Surrogate-model predictions

- β-Ga2O3 [C2/m], Li_i defect as a nearest neighbour of Sn substituting for Ga: estimated HSE06 binding energy with pair and constituents neutral -0.27 eV